SiO2-La2O3-Y2O3 glass (molar ratio 78:13.4:8.5); an ML model of a learned potential; ρ_mass 3.64 g/cm3
GeO2-SrO-La2O3 glass (molar ratio 62.9:34:3.1); an ML model of a learned potential; ρ_mass 4.11 g/cm3
Se83As17 glass; an ML model of a learned potential; ρ_mass 4.15 g/cm3
S72Si28 glass; an ML model of a learned potential; ρ_mass 1.79 g/cm3
S88Ge8Mg4 glass; an ML model of a learned potential; ρ_mass 2.10 g/cm3
As47S43Ga10 glass; an ML model of a learned potential; ρ_mass 3.60 g/cm3
Si0.59Ta0.41O1.1N0.74 glass; an ML model of a learned potential; ρ_mass 4.94 g/cm3
As51Se37Ge12 glass; an ML model of a learned potential; ρ_mass 4.34 g/cm3
TeO2-Sc2O3-MgO glass (molar ratio 88:4.7:7.3); an ML model of a learned potential; ρ_mass 4.59 g/cm3
Se40As21Ge21Si18 glass; an ML model of a learned potential; ρ_mass 4.01 g/cm3
Te0.66La0.34O1.57N0.17 glass; an ML model of a learned potential; ρ_mass 5.08 g/cm3
Ga2O3-Al2O3-MgO glass (molar ratio 60.4:28.3:11.3); an ML model of a learned potential; ρ_mass 3.84 g/cm3
Se66Si28As6 glass; an ML model of a learned potential; ρ_mass 3.17 g/cm3
MgO-SiO2-Y2O3 glass (molar ratio 50.8:41.1:8.1); an ML model of a learned potential; ρ_mass 3.19 g/cm3
non-crystalline Ga64As36; an ML model of a learned potential; ρ_mass 4.81 g/cm3
As66S31Te3 glass; an ML model of a learned potential; ρ_mass 3.79 g/cm3